Compound  Space group  Case  Functional  Remark  Acceptor ionization energy (0/-1) [eV]
ZnZrNb₂O₈  #3  vanadium incorporated on the Zr sublattice  ML-r2SCAN with HSE06 band edges  further charges may be stable  2.90
ordered CuAl₀.₅Ga₀.₅S₂  #82  Br incorporated on the S sublattice (Br_S)  ML-DD-RSH-CAM  further charges may be stable  2.90
K₃Tb(PO₄)₂  #11  N incorporated on the O sublattice (N_O)  ML-HSE06 hybrid DFT  further charges may be stable; 4f levels left out  2.71
Ag₂CdSiTe₂Se₂  #5  Li incorporated on the Cd sublattice (Li_Cd)  ML-r2SCAN+rVV10 with HSE06 band edges  further charges may be stable  0.06
CdGa4As4Se  R3m  Sn on As's site  ML-HSE06 hybrid DFT  further charges may be stable  0.27
Ga2S3  P61  Mg on Ga's site  ML-r2SCAN with HSE06 band edges  further charges may be stable  0.84
minrecordite (CaZn(CO₃)₂)  -  Li incorporated on the Ca sublattice (Li_Ca)  ML-HSE06 hybrid DFT  further charges may be stable  0.61
Cu2MgSnTe4  I-42m  Sb on Te's site  ML-r2SCAN+rVV10 with HSE06 band edges  further charges may be stable  0.22
K4Pr2Se3S4  P2  Pr on Se's site  ML-r2SCAN with HSE06 band edges  further charges may be stable; 4f levels left out  1.47
Cd₃TeS₂  #43  S on the Cd site (S_Cd)  ML-HSE06 hybrid DFT  further charges may be stable  1.31
KBi₂CuS₄  #36  N incorporated on the S sublattice (N_S)  ML-HSE06 hybrid DFT  further charges may be stable  0.25
As₂Se₃  #12  N incorporated on the Se sublattice (N_Se)  ML-HSE06 hybrid DFT  further charges may be stable  0.03
Pr(OH)₃  #176  vacant Pr site (Va_Pr)  ML-r2SCAN with HSE06 band edges  further charges may be stable; 4f levels left out  1.41
TlSbS₂  #15  N incorporated on the S sublattice (N_S)  ML-r2SCAN with HSE06 band edges  further charges may be stable  0.19
Zn3O(SO4)2  P21/m  Sb on O's site  ML-HSE06 hybrid DFT  further charges may be stable  3.50
MgSeO4  Cmcm  interstitial H  ML-r2SCAN with HSE06 band edges  further charges may be stable  3.48
Li₂O₂  #189  H interstitial (Hᵢ)  ML-r2SCAN with HSE06 band edges  further charges may be stable  1.45
Na₂USb₂S₆  #12  Sb on the S site (Sb_S)  ML-DD-RSH-CAM  further charges may be stable  1.18
BaB₂Se₄  #66  K incorporated on the Ba sublattice (K_Ba)  ML-HSE06 hybrid DFT  further charges may be stable  0.18
LaSc7O12  C2/c  Mn on La's site  ML-HSE06 hybrid DFT  further charges may be stable  2.21
CsAgGa₂Cl₈  #147  vacant Ag site (Va_Ag)  ML-HSE06 hybrid DFT  further charges may be stable  0.80
TiO2  P3221  Cl on O's site  ML-PBE0  further charges may be stable  5.40
SrZr4(PO4)6  R-3  Mn on Zr's site  ML-r2SCAN with HSE06 band edges  further charges may be stable  2.58
MgTeO₄  #63  Al incorporated on the Mg sublattice (Al_Mg)  ML-HSE06 hybrid DFT  further charges may be stable  3.21